crystal & symmetry & functional & remark & result \\
\hline
Rb$_4$Y$_3$PuO$_8$ (rubidium yttrium plutonium oxide) & R$\bar{3}$m, rhombohedral & ML-r²SCAN & without LO-TO splitting & top optical phonon 508 cm⁻¹ \\
non-crystalline AlHfO$_x$N$_y$ (Al:Hf = 83:17, O:N = 85:15) & - & ML-r2SCAN with HSE06's shift & a learned potential made the glass; this method failed a lab check & predicted Tauc gap 4.92 eV \\
a-Hf$_{0.6}$Mg$_{0.4}$Se$_{1.6}$/Si stack & - & ML-r2SCAN with hybrid band edges & a learned potential made the glass; this method failed a lab check & electron barrier 1.00 eV \\
BaNi$_3$Se$_4$ (barium nickel selenide) & C2/m, monoclinic & ML-r2SCAN+rVV10 & - & mean lattice thermal conductivity with one isotope of each element at 300 K by the Boltzmann equation in r2SCAN 1.39 W/(m K) \\